compound & functional & energy per unit area to separate the interface into unrelaxed slabs [J m⁻²] \\
\hline
Co (10$\bar{1}$0)–ML SnS$_2$ interface & ML-r²SCAN+rVV10 & 5.8 \\
monolayer WSe2 on TiC(100) & ML-r²SCAN+rVV10 & 0.4 \\
CoSi$_2$ (111)–ML PdSe$_2$ interface & ML-r²SCAN+rVV10 & 2.1 \\
NiTe$_2$–ML MoSSe (S side down) interface & ML-r²SCAN+rVV10 & 0.3 \\
Ag (110)–ML BiOI interface & ML-r²SCAN+rVV10 & 0.5 \\
TaS$_2$–ML HfSe$_2$ interface & ML-r²SCAN+rVV10 & 0.3 \\
Au (111)–ML PtS$_2$ interface & ML-r²SCAN+rVV10 & 0.7 \\
Pb (100)–ML SnSe interface & ML-r²SCAN+rVV10 & 0.5 \\
Tl (10$\bar{1}$0)–ML HfS$_2$ interface & ML-r²SCAN+rVV10 & 0.5 \\
Au (110)–ML PtSe$_2$ interface & ML-r²SCAN+rVV10 & 1.0 \\
Al (110)–ML SnO interface & ML-r²SCAN+rVV10 & 0.6 \\
TaS$_2$–ML Bi$_2$Te$_3$ interface & ML-r²SCAN+rVV10 & 0.3 \\